Q: What does ML-r²SCAN give for an isolated Ta impurity in Sn in I4_1/amd?
A: The heat of solution from its element is 2.21 eV.

Q: What does ML-r²SCAN give for amorphous Ta47La30Al23 oxide (remark: a learned potential made the glass)?
A: The static dielectric constant is 18.0.

Task: estimate the ML-r2SCAN+rVV10, without spin-orbit coupling, over all directions result for Be3TeSe2 in Cmc2_1.
Answer: electron effective mass 0.41 electron masses

Task: estimate the ML-r2SCAN+rVV10 result for TlIn3Te3 in Pnnm.
Answer: bulk modulus 26.8 GPa

Q: What does ML-HSE give for C8H5NO in P2_1/c?
A: The predicted band gap is 3.14 eV.

Q: What does ML-r²SCAN give for P2O5-doped Ta2O5 glass (21 mol% P2O5) (remark: a learned potential made the glass)?
A: The static dielectric constant is 14.9.

Task: estimate the ML-r2SCAN+rVV10 with HSE06 band edges result for 1L ZrS3 supported on HfTe2 (remark: this method failed a lab check).
Answer: electron barrier 0.27 eV

Q: What does ML-r2SCAN+rVV10 with HSE06 band edges give for 1L MoSe2 supported on PdTe2 (remark: this method failed a lab check)?
A: The electron barrier is 0.92 eV.

Task: estimate the ML-HSE06 with spin–orbit coupling result for the Al0.25Ga0.75As–AlP heterointerface, (001) orientation, at the in-plane lattice constant of AlAs0.5P0.5 (remark: this method failed a lab check).
Answer: electron barrier from the first layer into the second -0.61 eV

Task: estimate the ML-HSE result for Si12Ir3RuO24 in Pm.
Answer: electronic permittivity 2.97

Q: What does ML-r2SCAN+rVV10 give for Si0.49Y0.35Al0.16O1.14N0.4 glass (remark: a learned potential made the glass)?
A: The formation energy is -2.81 eV/atom.

Q: What does ML-r²SCAN give for the (0001) surface of Rb2TcF6 in P-3m1 (from the bulk band edges)?
A: The ionization energy is 5.58 eV.

Task: estimate the ML-r2SCAN+rVV10 result for monoclinic Ta2O5(110) grown on tetragonal Co2B(110) (remark: this method failed a lab check).
Answer: work of separation 2.10 J/m²

Task: estimate the ML-r²SCAN result for Li3CrO4Cl in P4/nmm.
Answer: electron effective mass 4.9 electron masses

Task: estimate the ML-HSE result for KCoO2 in P63/mmc.
Answer: electronic permittivity 4.62

Q: What does ML-r2SCAN+rVV10 give for hexagonal Os(10-10) grown on cubic BP(110) (remark: this method failed a lab check)?
A: The work of separation is 3.94 J/m².